Estimated by a model fitted to DFT

estimated r2SCAN+rVV10 gives cubic Co<sub>2</sub>MnSi(111)/tetragonal Ti<sub>5</sub>Si<sub>4</sub>(100) an ideal work of separation of 4.58 J m-2. estimated r2SCAN+rVV10 predicts that a Sr(111)/TaN-terminated tungsten carbide-type TaN(10−11) stack (remark: this method has passed no lab check, and failed one on pairs that react) has an ideal work of separation of 2.2 J m-2. estimated r2SCAN+rVV10 gives tetragonal NbAs(101)/hexagonal InN(0001)A (remark: this method failed a lab check: work of separation) an ideal work of separation of 3.19 J m-2. estimated r2SCAN+rVV10 predicts that Cmcm CrB(010) on I4/mcm Ta2B(101) has an ideal work of separation of 5.81 J m-2. estimated r2SCAN+rVV10 gives P63/mmc PtSb(10-10) on P63/mmc Ta4AlC3(0001) an ideal work of separation of 3 J m-2. estimated r2SCAN+rVV10 gives an Al(001)/Ti-terminated Ti<sub>5</sub>Si<sub>3</sub>(0001) stack (remark: this method has passed no lab check, and failed one on pairs that react) an ideal work of separation of 3.05 J m-2. estimated r2SCAN+rVV10 predicts that rhombohedral Sb(01-15)/hexagonal Re(10-10) has an ideal work of separation of 2.4 J m-2. estimated r2SCAN+rVV10 gives tetragonal Ta<sub>2</sub>Ni(101)/trigonal Ag<sub>2</sub>F(10-10) an ideal work of separation of 3.33 J m-2. estimated r2SCAN+rVV10 gives cubic BaTe(100)/tetragonal Cu<sub>2</sub>ZnSnSe<sub>4</sub>(100) an ideal work of separation of 0.42 J m-2. estimated r2SCAN+rVV10 gives cubic Mo(110)/cubic ScPt(111) an ideal work of separation of 3.5 J m-2. estimated r2SCAN+rVV10 predicts that P21/c Pd7Se2(001) on P63mc ZnO(11-20) (remark: this method failed a lab check: work of separation) has an ideal work of separation of 1.33 J m-2. estimated r2SCAN+rVV10 predicts that rhombohedral B<sub>13</sub>C<sub>2</sub>(0001)/hexagonal GaS(0001) (remark: this method failed a lab check: work of separation) has an ideal work of separation of 1.09 J m-2. estimated r2SCAN+rVV10 predicts that cubic NbN(100)/orthorhombic AuSn<sub>4</sub>(010) has an ideal work of separation of 1.04 J m-2. estimated r2SCAN+rVV10 gives tetragonal Ti<sub>5</sub>Se<sub>4</sub>(100)/cubic Nb<sub>3</sub>Al<sub>2</sub>C(110) an ideal work of separation of 1.68 J m-2. estimated r2SCAN+rVV10 gives P-3m1 Ni2In3(0001) on Fd-3m Si(111) (remark: this method failed a lab check: work of separation) an ideal work of separation of 2.32 J m-2. estimated r2SCAN+rVV10 predicts that P4/mmm NbIr(110) on Ibam SiS2(110) (remark: this method failed a lab check: work of separation) has an ideal work of separation of 1.23 J m-2. estimated r2SCAN+rVV10 predicts that tetragonal TaO<sub>2</sub>(100)/rhombohedral AlF<sub>3</sub>(01-12) (remark: this method failed a lab check: work of separation) has an ideal work of separation of 1.6 J m-2. estimated r2SCAN+rVV10 predicts that P63/mmc Ru2B3(10-10) on C2/m AlWO4(20-1) (remark: this method failed a lab check: work of separation) has an ideal work of separation of 1.97 J m-2. estimated r2SCAN+rVV10 predicts that monoclinic MoO<sub>2</sub>(010)/cubic NaCl(100) (remark: this method failed a lab check: work of separation) has an ideal work of separation of 0.3 J m-2. estimated r2SCAN+rVV10 gives tetragonal MoO<sub>2</sub>(100)/tetragonal CdSnAs<sub>2</sub>(101) (remark: this method failed a lab check: work of separation) an ideal work of separation of 0.42 J m-2. estimated r2SCAN+rVV10 predicts that hexagonal NbB<sub>2</sub>(11-20)/triclinic HfZrO<sub>4</sub>(101) [baddeleyite (-101)] (remark: this method failed a lab check: work of separation) has an ideal work of separation of 2.3 J m-2. estimated r2SCAN+rVV10 predicts that hexagonal Hf<sub>5</sub>Ge<sub>3</sub>(10-10)/hexagonal WS<sub>2</sub>(0001) (remark: this method failed a lab check: work of separation) has an ideal work of separation of 1.72 J m-2. estimated r2SCAN+rVV10 predicts that trigonal Nd<sub>2</sub>O<sub>3</sub>(0001)/trigonal Cs<sub>2</sub>PtC<sub>2</sub>(10-10) has an ideal work of separation of 0.24 J m-2. estimated r2SCAN+rVV10 predicts that monoclinic Pt<sub>3</sub>Si(11-1)/tetragonal NbRu(101) has an ideal work of separation of 4.52 J m-2.